Machine-learning estimates, not calculations

formula; space group; system; functional; result
InP; -; pair made of a tin-for-indium substitution and a carbon-for-indium substitution (SnIn–CIn); estimated HSE06 hybrid DFT; E_b (Fermi level at the conduction band minimum, isolated defects minus complex) 0.47 eV
2H-MoS2; -; pair made of a potassium-for-molybdenum substitution and an arsenic-for-molybdenum substitution (KMo–AsMo); estimated HSE06 hybrid DFT; E_b (As_Mo (q = 0) + K_Mo (q = 0) → (As_Mo–K_Mo) (q = 0), isolated defects minus complex) 1.42 eV
InGaZnO4; P2/m; Ag on Zn's site next to Li on In's site, an ordered alloy; estimated HSE06 hybrid DFT; E_b (Ag_Zn (q = 0) + Li_In (q = 0) → (Ag_Zn–Li_In) (q = 0), isolated defects minus complex) 0.59 eV
zinc-blende CdTe; F-43m; Zr on Cd's site next to interstitial F; ML-predicted HSE06 hybrid DFT; E_b (neutral defects, isolated defects minus complex) 1.98 eV